compound & space group & theory & remark & result \\
\hline
MnAl(101)/Ta2O5(100) & - & ML-r2SCAN+rVV10 with HSE06 band edges & this method failed a lab check & p-SBH 4.21 eV \\
Cu3GeSe4 & P-43m, no. 215 & ML-DFT-r2SCAN & probably metallic, and in good metals electrons carry most of the heat & minimum lattice contribution to the thermal conductivity 0.610 W/(m K) \\